Estimates from a network trained on simulations (not calculations).

When O₁₄H₂₀Cl₃SN₂ (C2/c) is calculated with ML-r2SCAN+rVV10, the cohesive energy is 3.51 eV/atom. We ran ML-r2SCAN+rVV10 shifted to the HSE06 gap on Li3NbTeSe3 (P3) and found that its estimated onset above band gap is 0.142 eV.